Machine-learning estimates, not calculations

We ran ML-predicted r²SCAN+rVV10 on P63/mmc Re(0001) on Pnma TiSi(210) and found that its work of interfacial separation is 4.29 J/m². When a film of B3 BeTe (110) on tetragonal LaOBr (001) is calculated with ML-predicted r²SCAN+rVV10, the work of interfacial separation is 0.15 J/m². When P-62m Pt2Ge(10-10) on R-3m BaNiF6(10-10) is calculated with ML-predicted r²SCAN+rVV10 (remark: this method failed a lab check: work of separation), the work of interfacial separation is 1.1 J/m². We ran ML-predicted r²SCAN+rVV10 on a film of tetragonal NbAs (103) on cubic VN (100) and found that its work of interfacial separation is 1.41 J/m². We ran ML-predicted r²SCAN+rVV10 on a film of hexagonal NbSi$_2$ (10-10) on rhombohedral Pd$_{20}$Te$_7$ (01-12) and found that its work of interfacial separation is 3.21 J/m². When a film of tetragonal Cu$_2$CdSnS$_4$ (001) on cubic Si (111) is calculated with ML-predicted r²SCAN+rVV10, the work of interfacial separation is 1.65 J/m². When a film of orthorhombic ScGe$_2$ (010) on α-Li$_3$N (10-10) is calculated with ML-predicted r²SCAN+rVV10 (remark: this method failed a lab check: work of separation), the work of interfacial separation is 1.77 J/m². When a film of tetragonal MoSi$_2$ (101) on rhombohedral LiNbO$_3$ (11-20) is calculated with ML-predicted r²SCAN+rVV10 (remark: this method failed a lab check: work of separation), the work of interfacial separation is 1.56 J/m². When a film of hexagonal AuSn (10-10) on B1 MgO (100) is calculated with ML-predicted r²SCAN+rVV10 (remark: this method failed a lab check: work of separation), the work of interfacial separation is 0.41 J/m². We ran ML-predicted r²SCAN+rVV10 on a K (110)/N-terminated TaN (10−12) (tungsten carbide type) stack (remark: this method has passed no lab check, and failed one on pairs that react) and found that its work of separation (WoS) is 1.32 J/m². We ran ML-predicted r²SCAN+rVV10 on a film of rosiaite-type PbSb$_2$O$_6$ (10-11) on cubic Ge (111) and found that its work of interfacial separation is 1.64 J/m². When a film of orthorhombic Ag$_3$Sn (001) on orthorhombic WP$_2$ (010) is calculated with ML-predicted r²SCAN+rVV10, the work of interfacial separation is 1.21 J/m². We ran ML-predicted r²SCAN+rVV10 on I4/mmm In(101) on P4/mbm Nb3Si2(111) and found that its work of interfacial separation is 2.5 J/m². When a film of tetragonal CoPt (001) on hexagonal NiSb (0001) is calculated with ML-predicted r²SCAN+rVV10, the work of interfacial separation is 3.46 J/m². When a film of D0a Cu$_3$Al (001) on orthorhombic AlGaN$_2$ (100) [wurtzite (11-20)] is calculated with ML-predicted r²SCAN+rVV10 (remark: this method failed a lab check: work of separation), the work of interfacial separation is 1.7 J/m². When P63/mmc Sr(10-10) on I4/mcm Ta2Ni(110) is calculated with ML-predicted r²SCAN+rVV10, the work of interfacial separation is 2.28 J/m². We ran ML-predicted r²SCAN+rVV10 on an Au (001)/rock salt-type KBr (110) stack (remark: this method failed a lab check: a work of adhesion's change between two substrates) and found that its work of separation (WoS) is 0.49 J/m². We ran ML-predicted r²SCAN+rVV10 on a film of hexagonal YSi$_2$ (11-20) on hexagonal CaAgAs (0001) (remark: this method failed a lab check: work of separation) and found that its work of interfacial separation is 0.82 J/m². When a film of hexagonal Zr (0001) on rhombohedral As (0001) is calculated with ML-predicted r²SCAN+rVV10, the work of interfacial separation is 1.94 J/m². We ran ML-predicted r²SCAN+rVV10 on I4/mmm Ba2HfS4(001) on Fm-3m SrF2(111) and found that its work of interfacial separation is 0.43 J/m². We ran ML-predicted r²SCAN+rVV10 on a film of cubic ErSb (100) on cubic AlSb (100) (remark: this method failed a lab check: work of separation) and found that its work of interfacial separation is 1.2 J/m². We ran ML-predicted r²SCAN+rVV10 on Fm-3m Li2S(110) on Pm-3m SrZrO3(100) and found that its work of interfacial separation is 0.93 J/m². We ran ML-predicted r²SCAN+rVV10 on Immm CsO(010) on F-43m ZnS(110) and found that its work of interfacial separation is 0.36 J/m². When P-3m1 Ta2C(0001) on Pnma TiSi(001) is calculated with ML-predicted r²SCAN+rVV10, the work of interfacial separation is 4.03 J/m².